Neural-network predictions for known or invented materials (not first-principles results)

We ran ML-DFT-r2SCAN on a neutral vacant Sc site (Va(Sc)) in Sc11Y3 in P-1, no. 2 (Sc-rich) and found that its unrelaxed defect formation energy is 1.84 eV.